| compound | space group | method | remark | result |
|---|---|---|---|---|
| InV₃Ti₃N₂ | I4̄m2, #119 | ML-r²SCAN | - | estimated energy gap 0.00 eV |
| Cr(110) deposited on CdF₂(111) | - | ML-r2SCAN+rVV10 | this method failed a lab check | W_sep 1.64 J/m² |
| Fm-3m Au(111) on F-43m GaAs(110) | - | ML-r2SCAN+rVV10 with HSE06 band edges | this method failed a lab check | Schottky barrier height for electrons 0.79 eV |
| Ni₃Rb₂S₄ | Fddd, #70 | ML-r²SCAN | - | shear modulus 13.1 GPa |
| Al₀.₇₅Ga₀.₂₅As₀.₃₁₂₅Sb₀.₆₈₇₅–InSb heterointerface (substrate: InAs(110)) | - | ML-HSE06 + spin-orbit coupling | this method failed a lab check | valence band offset (first layer relative to the second layer) -0.78 eV |
| Y₂CSe (101̄4) | R3̄m, #166 | ML-r²SCAN | - | work function φ 3.51 eV |
| BiZnBa₂P | P2₁/m, #11 | ML-HSEsol | - | electronic part of the relative permittivity (εel) 9.7 |
| MgSe₀.₈₁₂₅S₀.₁₈₇₅–CdSe heterointerface (substrate: GaAs₀.₃₄P₀.₆₆(110)) | - | ML-HSE06 + spin-orbit coupling | this method failed a lab check | conduction band offset (second layer relative to the first layer) -1.07 eV |
| largely disordered Co3Mg on amorphous ZrO2 with 7 O/nm² between them | - | ML-r²SCAN | a learned potential made the glass | unrelaxed interfacial separation energy per unit area 3.59 J/m² |
| PbSr₃ (221) | Pm3̄m, #221 | ML-r²SCAN | - | surface energy per unit area 0.51 J/m² |
| Li3Zr6Mn2N11 | Cc | ML-HSE06 | - | estimated energy gap 1.40 eV |
| hexagonal Si₃N₄(101̄0) on top of CeO₂(110) | - | ML-r2SCAN+rVV10 with HSE06 band edges | - | valence band offset (film relative to the substrate) 1.65 eV |